At the ML-DFT (r2SCAN) level, BaSi6 on InAlAs2(001) shows an interface energy of -0.63 J/m².

At the ML-DFT (r2SCAN) level, Sr4MgGe3B2O14 (P1) (remark: without LO-TO splitting) shows a highest zone-center phonon of 1074 cm⁻¹.

According to ML-HSE06 with spin–orbit coupling, Al0.4375In0.5625As/Ga0.1875In0.8125As (substrate: InP(001)) (remark: this method failed a lab check) has an electron barrier from the first layer into the second of -0.57 eV.

At the ML-r2SCAN+rVV10 with HSE06 band edges level, Mg2SiO4(101) [Pnma] with a Fe(111) [Im-3m] overlayer (remark: this method failed a lab check) shows an electron barrier of 2.56 eV.